Estimates, from a fitted model

compound | ML-estimated linear thermal expansion coefficient [ppm/°C]
hexagonal Ba-Al-Sn compound BaAl0.3Sn2.7 [No. 194], 16.6
erbium zinc selenide Er2ZnSe4, 9.1
Na0.7K0.3IO4, 42.0
CeAl3(BO3)4, 6.4
europium titanium oxide Eu0.03Ti0.97O2, 7.2
dysprosium aluminum niobium oxide Dy2AlNbO7, 8.4
ytterbium silicide Yb6Si, 20.7
RbNd(WS4)2, 16.4
ErNi0.8832N0.0768Sb, 12.2
Sm2Zr2C3, 6.9
KCoW2O8, 12.7
trigonal Cd-Dy compound Cd2Dy [No. 164], 16.1
bismuth sulfide BiS, 16.2
Al2GaFe, 12.8
rubidium gallium oxide Rb2Ga4O7, 11.4
NaNd4As3S14, 14.6
Sm2SrO4, 11.4
Mg3Al2Si2.9Ge0.1O12, 6.9
SnH2, 24.0
molybdenum tungsten carbide Mo0.2W0.8C1.007, 4.2
gadolinium yttrium niobium oxide GdY2NbO7, 9.1
Cu2SiO4, 9.2
strontium lithium scandium fluoride SrLiScF6, 14.3
rubidium nickel hydride RbNiH3, 26.7